ML-r²SCAN predicts that a stack with a mixed oxide of beryllium (50%) and magnesium (50%) between amorphous SiO$_2$ and amorphous HfO$_2$ (remark: a learned potential made the glass; this method failed a lab check; the HfO2 is largely crystalline) has a ΔVt of -0.148 V.
ML-r²SCAN gives a stack with a mixed oxide of lithium (75%) and thorium (25%) between amorphous SiO$_2$ and amorphous HfO$_2$ (remark: a learned potential made the glass; this method failed a lab check; the HfO2 is largely crystalline) a ΔVt of -0.838 V.
ML-r²SCAN predicts that amorphous SiO2/HfO2 with an oxide layer of 50% Ag and 50% Yb, at 3.6×10¹⁴ cations/cm² (remark: a learned potential made the glass; this method failed a lab check; the HfO2 is largely crystalline) has a ΔVt of -0.792 V.
ML-r²SCAN gives amorphous SiO2/HfO2 with an oxide layer of 50% Al and 50% Sn (remark: a learned potential made the glass; this method failed a lab check; the HfO2 is largely crystalline) a ΔVt of 0.047 V.